Surrogate-model predictions

- monoclinic HfO2, complex of Mn substituting for Hf and a Sr atom occupying a Hf site: ML-estimated HSE06 (remark: shallow levels aren't counted) thermodynamic +1/0 level above the valence band 0.79 eV